These calculated values have been blurred a little, so none is exact

compound & system & theory & thermodynamic 0/-1 level above the valence band [eV] \\
\hline
wurtzite GaN & nearest-neighbour pair of In occupying one Ga site and one C atom in place of a host N atom & approximate HSE06 & 0.86 \\